A fitted model's guesses for possibly hypothetical materials.

When a-(Al2O3)0.38(HfO2)0.341(Nb2O5)0.171(ZrO2)0.109 is calculated with ML-r²SCAN+rVV10 (remark: a learned potential made the glass), the E is 135 GPa.

When a-Si0.73Ca0.27O0.829N0.6 is calculated with ML-r²SCAN+rVV10 (remark: a learned potential made the glass), the E is 115 GPa.

We ran ML-r²SCAN+rVV10 on amorphous Si40B32Y28 oxide (remark: a learned potential made the glass) and found that its E is 71 GPa.

When a-Ge33Sb25P15S27 (at.%) is calculated with ML-r²SCAN+rVV10 (remark: a learned potential made the glass), the E is 38.6 GPa.